Crystal & Theory & Remark & Electron barrier [eV] \\
\hline
single-layer GaS/Ti(10$\bar{1}$1) interface & ML-r2SCAN+rVV10 with HSE06 band edges & this method failed a lab check & 1.70 \\
single-layer Bi$_2$Se$_3$/PdTe$_2$ interface & ML-r2SCAN+rVV10 with HSE06 band edges & this method failed a lab check & -0.56 \\
monolayer InSe on Bi(0001) & ML-r2SCAN+rVV10 with HSE06 band edges & this method failed a lab check & 0.26 \\
monolayer WSi2N4 on Pt(110) & ML-r2SCAN+rVV10 with HSE06 band edges & this method failed a lab check & 1.07 \\
single-layer PdS$_2$/Zn(10$\bar{1}$0) interface & ML-r2SCAN+rVV10 with HSE06 band edges & this method failed a lab check & 0.53 \\
monolayer Bi2Te3 on PtTe2 & ML-r2SCAN+rVV10 with HSE06 band edges & this method failed a lab check & -0.56 \\
monolayer WSSe (Se side down) on Cu3Au(111) & ML-r2SCAN+rVV10 with HSE06 band edges & this method failed a lab check & 0.91 \\
single-layer HfS$_2$/VN(100) interface & ML-r2SCAN+rVV10 with HSE06 band edges & this method failed a lab check & 0.26 \\
single-layer GaSe/AuAl$_2$(111) interface & ML-r2SCAN+rVV10 with HSE06 band edges & this method failed a lab check & 0.74 \\
single-layer HfS$_2$/Sb(01$\bar{1}$2) interface & ML-r2SCAN+rVV10 with HSE06 band edges & this method failed a lab check & 0.25 \\
monolayer MoTe2 on TiSe2 & ML-r2SCAN+rVV10 with HSE06 band edges & this method failed a lab check & 1.38 \\
single-layer ZrS$_2$/ZrSiTe interface & ML-r2SCAN+rVV10 with HSE06 band edges & this method failed a lab check & 0.29 \\
monolayer GaTe on Ag(110) & ML-r2SCAN+rVV10 with HSE06 band edges & this method failed a lab check & 0.39 \\
single-layer TiS$_3$/Pt(111) interface & ML-r2SCAN+rVV10 with HSE06 band edges & this method failed a lab check & 0.24 \\
single-layer PtTe$_2$/CoSi$_2$(110) interface & ML-r2SCAN+rVV10 with HSE06 band edges & this method failed a lab check & 0.89 \\
single-layer WSSe (S side down)/Mo(100) interface & ML-r2SCAN+rVV10 with HSE06 band edges & this method failed a lab check & 0.61 \\